A fitted model's guesses for real and hypothetical materials.

LaAu2ScN4 in P3121 by ML-DFT-r2SCAN => formation energy -0.66 eV per atom
InAs0.4375P0.5625/GaP0.3125Sb0.6875 on InP(001) by ML-HSE06 + spin-orbit coupling (remark: this method failed a lab check) => electron barrier from the first layer into the second 0.60 eV
Y3Al5O12 in Ia-3d, Ni on Y's site by ML-DFT-HSE06 (remark: further charges may be stable) => transition level above valence band (0/-1) 1.23 eV
amorphous Ta0.7Si0.3O2.35 on monolayer MoS2 by ML-r²SCAN with hybrid band edges (remark: a learned potential made the glass; this method failed a lab check) => electron barrier 1.23 eV
stack of two AgGaPt2Se6 monolayers by ML-r²SCAN+rVV10 (remark: this method failed a lab check) => work of separation 0.348 J/m²
amorphous Si0.9Hf0.1O2–1L MoS2 interface by ML-r²SCAN with hybrid band edges (remark: a learned potential made the glass; this method failed a lab check) => electron barrier 3.13 eV
amorphous silicon aluminum titanium oxide (Si0.44Al0.41Ti0.15O1.795) by ML-r²SCAN+rVV10 (remark: a learned potential made the glass) => Young's modulus 91 GPa
N40Sc2Ta14Y21Zr3 in R-3 by ML-DFT-r2SCAN => resistivity at 300 K 57 μΩ cm
YC2/Si(100), with segregated Ge by ML-DFT-r2SCAN => interface energy 0.28 J/m²
amorphous hafnium silicon lanthanum oxide (Hf0.52Si0.39La0.09O1.955) by ML-r²SCAN+rVV10 (remark: a learned potential made the glass) => formation energy -3.42 eV/atom
OSTe in P2_1/m by ML-DFT-HSE06 => electronic permittivity 7.07
VCrSi4 in C2/m by ML-DFT-r2SCAN => plasma frequency 3.57 eV
bismuth titanium oxide BiTi2O4 in C2/m by ML-DFT-PBEsol => bulk modulus 94 GPa
zirconium tungsten oxide ZrWO5 in Pnma, (1 1 2) slab, from the bulk band edges by ML-DFT-r2SCAN => ionization potential 8.37 eV
SiTe2Zr6 in P-62m by ML-DFT-HSE06 => predicted band gap 0.00 eV
In0.875Ga0.125As0.5625P0.4375/GaAs heterostructure grown on GaP(110) by ML-HSE06 + spin-orbit coupling (remark: this method failed a lab check) => hole barrier from the first layer into the second 0.13 eV